{"formula": "monolayer ZrS3 on Pd(111)", "xc": "ML-r2SCAN+rVV10 with HSE06 band edges", "remark": "this method failed a lab check", "electron injection barrier [eV]": 0.4}
{"formula": "Cs9La3Mg2Nb6CdO27", "sg": "P21/m", "xc": "ML-r2SCAN", "predicted band-gap energy [eV]": 3.5}
{"formula": "SnZn3O4", "sg": "P-1", "xc": "ML-r2SCAN", "predicted band-gap energy [eV]": 1.6}
{"formula": "Sc2MoO6", "sg": "Pc", "xc": "ML-r2SCAN", "average electron effective mass [m0]": 4}